Approximate values: calculated results with some random noise added.

The approximate r2SCAN+rVV10 with HSE06 band edges data give the conduction-band offset (Mo0.25W0.75S2 minus WTe2) for a vertical Mo0.25W0.75S2/WTe2 heterostructure of monolayers as about -0.39 eV.
For the complex formed by a substitutional F impurity at the O site and a substitutional Mg impurity at the Hf site (FO–MgHf) in ordered Hf0.5Zr0.5O2 (Pc, an ordered alloy), we find the approximate DFT (r2SCAN) E_rel (lowest found at r = 4.77 Å, q = -1, zero at the nearest pair) to be 0.21 eV.
Next is the complex formed by a substitutional Sc impurity at the Hf site and a substitutional Ta impurity at the Hf site (ScHf–TaHf) in ordered Hf0.5Zr0.5O2 (Pc, an ordered alloy) (remark: some electrons of Sc_Hf–Ta_Hf(-4) may be the host's own; some electrons of Sc_Hf–Ta_Hf(-5) may be the host's own), where approximate PBE0 puts the trap level Et − Ev (-4/-5) at 5.87 eV.
In the approximate HSE06 with spin–orbit coupling description of a MgS/HgZnSe (Hg fraction 0.0625) heterostructure (substrate: GaAs(001)), the valence-band offset (MgS minus Hg0.0625Zn0.9375Se) is -1.66 eV.
For the metastable trap level Et − Ev (+3/+2) of the complex formed by antisite Si on the N sublattice and O in an interstitial position (Si(N)–O(i)) in β-silicon nitride (P6_3/m) (remark: Si_N–O_i(+3) can rearrange into a lower defect; the host may rearrange around Si_N–O_i(+3); Si_N–O_i can rearrange into a lower defect), approximate hybrid DFT (HSE06) yields about 1.2 eV.
The segregation energy relative to the bulk obtained with approximate r2SCAN (VASP, unrelaxed) for the Al-doped a-Ti0.50Si0.50/Si contact (sample 6, dopant on Si site 4 in the film, coordination 6 Ti + 1 Si) is -0.55 eV.
Result for the complex formed by a substitutional C impurity at the Si site and a substitutional Hf impurity at the Si site (CSi–HfSi) in β-silicon nitride, approximate hybrid DFT (HSE06) level, trap level Et − Ev (+1/0): 0.73 eV.
When interstitial B in the amorphous film of an a-Ti0.50(Si,Ge)0.50/Si0.5Ge0.5 contact (site 3, 3 Ti, 3 Ge and 1 Si neighbors, sample 3) is treated with approximate HSE06 with spin–orbit coupling, the segregation energy relative to the bulk is about -1.37 eV.
Based on approximate PBE0, the trap level Et − Ev (-1/-2) for a substitutional Si impurity at the Zr site (SiZr) in monoclinic zirconia (P2_1/c) (remark: some electrons of Si_Zr(-2) may be the host's own) is estimated at about 4.44 eV.
According to approximate HSE06 with spin–orbit coupling, the conduction-band offset (InAs0.125Sb0.875 minus InSb) for an InSb/InAsSb (Sb fraction 0.875) heterostructure (substrate: InAs0.25Sb0.75(001)) (remark: a layer has next to no gap) equals about -0.09 eV.
